# Learned estimates of DFT results for possibly hypothetical materials (not first-principles results)

According to ML-r2SCAN+rVV10, CsSb2 in P2/c, #13 has a shear modulus of 6 GPa.
According to ML-DFT (r2SCAN), La2Rh2Zn in C2/c, #15 has a shear modulus of 20 GPa.